Surrogate-model predictions

ML-HSE06 run on β-silicon carbide, Ni(i)-K(Si) pair finished: binding energy (positive if they attract) (Fermi level at the valence band's top) = 0.73 eV
estimated HSE06 run on alpha-Al2O3 (R-3c), Sr on Al's site next to interstitial C finished: binding energy (positive if they attract) (Sr_Al(-1) + C_i(+2) → Sr_Al–C_i(+1)) = 1.53 eV